Machine-learning estimates, not calculations

Formula & Functional & Remark & Work of separation (WoS) [J/m2] \\
\hline
film of Ag2F(10-10) on Ta2N(11-2-1) & estimated r2SCAN+rVV10 & - & 2.59 \\
film of TiTe2(0001) on HgCdTe2(112) [zincblende (110)] & estimated r2SCAN+rVV10 & this method failed a lab check: work of separation & 0.21 \\
film of HfS2(0001) on Li3As(0001) & estimated r2SCAN+rVV10 & - & 0.48 \\
film of ZrC(100) on ZrW2(100) & estimated r2SCAN+rVV10 & - & 3.7 \\
film of Ru2Si(010) on FeCo(110) & estimated r2SCAN+rVV10 & - & 4.62 \\
film of NiB(111) on CdBr2(0001) & estimated r2SCAN+rVV10 & this method failed a lab check: work of separation & 0.28 \\
film of Nb3Au(100) on Pt(100) & estimated r2SCAN+rVV10 & - & 5.87 \\
I4/m Nb5Se4(110) on Fm-3m Fe3Al(110) & estimated r2SCAN+rVV10 & - & 2.06 \\